Predictions of a model fitted to DFT:

Compound	Symmetry	Functional	Predicted band gap [eV]
Fr5Cl2F3	C2/m	ML-HSE	5.54
IrNiYSi2	Cm	ML-HSE	0.00
Rh8CaK15F48	P312	ML-HSE	1.43
K3OI	Pnma	ML-HSE	2.43
Na3SbS3	P213	ML-DD-r2SCANH with spin-orbit coupling	3.92
ScSbO5	P1	ML-HSE	3.73
In5Te8	Im-3m	ML-HSE	0.00
WAs2Te2O10	C2/c	an ML model of an optimally tuned hybrid with spin-orbit coupling	4.61
LaEuGdI2	Immm	ML-HSE	0.00
Al2ScCu3O6	P63/mcm	ML-HSE	3.51
Sn2Bi4Pb5Te13	P-1	ML-HSE	0.79
YAuOTe	Cmme	ML-G0W0 with spin-orbit coupling	1.13
RbCu(SO4)2	C2/m	ML-HSE	1.88
Ba6SbTe2Br3	C2/m	ML-HSE	0.00
ordered ZnTe0.5Se0.5	P-4m2	ML-GW (G₀W₀@HSE06)	2.45
GaB3O6	C2/c	ML-HSE	6.43
PbLi2GeS3	R3m	ML-DD-RSH-CAM with spin-orbit coupling	1.28
NaTlTa2O7	Imma	ML-HSE	2.55
FeAl2F9	C2/m	ML-HSE	5.31
Rh4AgTa4F28	Pc	ML-HSE	1.26
ordered BeAg2Sn0.5Ge0.5S4	I-4	ML-evGW0	2.49
Co(AsF6)2	P-1	ML-HSE	5.17
Al2Te2S	R-3m	ML-GW (G₀W₀@HSE06)	1.74
C21H16O3	P21	ML-HSE	3.38